glassy Si67C33 (density 1.810 g/cm³)
functional: ML-r2SCAN+rVV10
remark: a learned potential made the glass
Young's modulus of elasticity: 78 GPa

amorphous Sn78Ga10Ge8W4 oxide
functional: ML-r2SCAN+rVV10
remark: a learned potential made the glass
Young's modulus of elasticity: 120 GPa

amorphous C46Si31H23 at 2.317 g/cm³
functional: ML-r2SCAN+rVV10
remark: a learned potential made the glass
Young's modulus of elasticity: 188 GPa

glassy 57.6HfO2-29.4SiO2-13Al2O3 (mol%)
functional: ML-r2SCAN+rVV10
remark: a learned potential made the glass
Young's modulus of elasticity: 122 GPa

amorphous La50Hf30Bi20 oxide
functional: ML-r2SCAN+rVV10
remark: a learned potential made the glass
Young's modulus of elasticity: 82 GPa

glassy Ga15Sb9S76
functional: ML-r2SCAN+rVV10
remark: a learned potential made the glass
Young's modulus of elasticity: 20 GPa

amorphous Co65P13Fe22
functional: ML-DFT (r2SCAN)
remark: a learned potential made the glass; the modulus is about 15% above a fully relaxed glass's
Young's modulus of elasticity: 158 GPa

glassy 49SnO2-29SiO2-22ZnO (mol%)
functional: ML-r2SCAN+rVV10
remark: a learned potential made the glass
Young's modulus of elasticity: 98 GPa

glassy Zr49In9Si18Te24
functional: ML-r2SCAN+rVV10
remark: a learned potential made the glass
Young's modulus of elasticity: 76 GPa

glassy 45.2B2O3-13.5Na2O-22.2SiO2-19GeO2 (mol%)
functional: ML-r2SCAN+rVV10
remark: a learned potential made the glass
Young's modulus of elasticity: 37 GPa

glassy Ga0.79B0.12Hf0.09O0.741N0.536
functional: ML-r2SCAN+rVV10
remark: a learned potential made the glass
Young's modulus of elasticity: 129 GPa

glassy Si8B23N39H30 (density 1.964 g/cm³)
functional: ML-r2SCAN+rVV10
remark: a learned potential made the glass
Young's modulus of elasticity: 98 GPa

glassy As21Sn4Se75
functional: ML-r2SCAN+rVV10
remark: a learned potential made the glass
Young's modulus of elasticity: 14 GPa

glassy 76.3SiO2-15.6Y2O3-8.1TeO2 (mol%)
functional: ML-r2SCAN+rVV10
remark: a learned potential made the glass
Young's modulus of elasticity: 73 GPa

glassy 68.3SiO2-19.8Al2O3-12CaO (mol%)
functional: ML-r2SCAN+rVV10
remark: a learned potential made the glass
Young's modulus of elasticity: 79 GPa

glassy Sb71S23Te6
functional: ML-r2SCAN+rVV10
remark: a learned potential made the glass
Young's modulus of elasticity: 27 GPa

glassy 91Bi2O3-9Al2O3 (mol%)
functional: ML-r2SCAN+rVV10
remark: a learned potential made the glass
Young's modulus of elasticity: 43 GPa

amorphous Hf63Zr20Si17 oxide
functional: ML-r2SCAN+rVV10
remark: a learned potential made the glass
Young's modulus of elasticity: 131 GPa

glassy 44.1Al2O3-42.5MgO-8.7La2O3-4.7Nb2O5 (mol%)
functional: ML-r2SCAN+rVV10
remark: a learned potential made the glass
Young's modulus of elasticity: 121 GPa

glassy B0.67Mg0.25Ba0.08O1.218N0.078
functional: ML-r2SCAN+rVV10
remark: a learned potential made the glass
Young's modulus of elasticity: 58 GPa

glassy 33.9B2O3-27.4Y2O3-38.7SiO2 (mol%)
functional: ML-r2SCAN+rVV10
remark: a learned potential made the glass
Young's modulus of elasticity: 78 GPa

glassy Ti74H17N9 (density 2.176 g/cm³)
functional: ML-r2SCAN+rVV10
remark: a learned potential made the glass
Young's modulus of elasticity: 120 GPa

glassy 63HfO2-26.5SiO2-10.5Bi2O3 (mol%)
functional: ML-r2SCAN+rVV10
remark: a learned potential made the glass
Young's modulus of elasticity: 100 GPa

melt-quenched amorphous Nb70Ti24Cr6
functional: ML-DFT (r2SCAN)
remark: a learned potential made the glass; the modulus is about 15% above a fully relaxed glass's
Young's modulus of elasticity: 91 GPa

glassy 56.1ZrO2-22Ta2O5-17.1HfO2-4.9SiO2 (mol%)
functional: ML-r2SCAN+rVV10
remark: a learned potential made the glass
Young's modulus of elasticity: 118 GPa

amorphous Zn58Si25Al17 oxide
functional: ML-r2SCAN+rVV10
remark: a learned potential made the glass
Young's modulus of elasticity: 89 GPa

amorphous Si50Al43Bi7 oxynitride with 34% N
functional: ML-r2SCAN+rVV10
remark: a learned potential made the glass
Young's modulus of elasticity: 145 GPa

amorphous Bi65Zn35 oxide
functional: ML-r2SCAN+rVV10
remark: a learned potential made the glass
Young's modulus of elasticity: 48 GPa

glassy 73.1HfO2-19.8Al2O3-7.2TiO2 (mol%)
functional: ML-r2SCAN+rVV10
remark: a learned potential made the glass
Young's modulus of elasticity: 152 GPa

glassy Si68C5N27 (density 2.334 g/cm³)
functional: ML-r2SCAN+rVV10
remark: a learned potential made the glass
Young's modulus of elasticity: 136 GPa

glassy 63.9HfO2-32Al2O3-4.1Nb2O5 (mol%)
functional: ML-r2SCAN+rVV10
remark: a learned potential made the glass
Young's modulus of elasticity: 151 GPa

amorphous Ge31Te56S13
functional: ML-r2SCAN+rVV10
remark: a learned potential made the glass
Young's modulus of elasticity: 21 GPa